Provenance: each value below was estimated by a machine-learned model emulating the named method, and none was calculated or measured. Some random noise has been added.

We report the ML-predicted r²SCAN relaxed work of separation for Cr(110) on TiB(101) (FeB structure) with an amount of fluorine equivalent to 0.42 ML trapped beneath the film (remark: not checked against measurements) as about 1.11 J/m^2.
Method: ML-predicted r²SCAN; property: separation energy per unit area (after relaxation, impurity kept on the side that minimizes the energy); structure: the Rh(111)-on-LiGaO2(010) (β-NaFeO2 structure) interface carrying 2/3 ML of silicon (remark: not checked against measurements); value: 1.3 J/m^2.
Modelling the interface between Pt(001) and ZrSiO4(100) (zircon structure) containing oxygen impurities at 3.2e14 cm⁻² (remark: not checked against measurements) with ML-predicted r²SCAN, one finds that the relaxed work of separation (cost per unit area of detaching the film, with the impurity on the more favourable face) is 1.0 J/m^2.
Entry for an overlayer of Au(111) on HfN(110) (rock salt structure) with 6.9 atoms/nm² of chlorine at the buried interface (remark: not checked against measurements): ML-predicted r²SCAN work of separation after relaxation = about 0.1 J/m^2.
In the case of Be_Ge-Cu_Ge in diamond-cubic germanium, the binding energy (positive if they attract) (between neutral defects) from ML-predicted HSE06 is 0.4 eV.
According to ML-predicted HSE06, the complex binding energy (neutral pair from neutral constituents, isolated defects minus complex) for magnesium incorporated on the gallium sublattice complexed with bismuth incorporated on the gallium sublattice (Mg$_{Ga}$–Bi$_{Ga}$) in gallium arsenide equals 1.72 eV.
Using ML-predicted r²SCAN+rVV10, we find that the relaxed separation work for the Nb(110)/HfO2(-111) (baddeleyite structure) interface after the addition of 8.0 atoms of phosphorus per square nanometre (remark: this method failed a lab check: a work of adhesion's change between two substrates) is 0.77 J/m^2.
The short answer is that the ML-predicted r²SCAN segregation energy per dopant atom for the S_Si substitutional defect sitting between the Sn film and the Si(110) surface (remark: an idealized interface) is -1.8 eV.
The short answer is that the ML-predicted HSE06 Eb (> 0 is attractive) for neutral defects for a pair made of an interstitial lithium atom and an interstitial ruthenium atom (Li_i–Ru_i) in rutile TiO2 (P42/mnm) is 0.3 eV.
For the Ta(110)/ZrO2(101) (tetragonal zirconia structure) boundary decorated with oxygen impurities at 1.0e15 cm⁻² (remark: this method failed a lab check: a work of adhesion's change between two substrates), we find the ML-predicted r²SCAN+rVV10 relaxed separation work (lower of the values for leaving the impurity on the film or on the substrate) to be about 1.6 J/m^2.
